# Approximate values from a learned model for materials that may not exist

We ran ML-r2SCAN+rVV10 on the TiSe2–single-layer MoSe2 interface and found that its unrelaxed work of separation W_sep is 0.28 J m-2.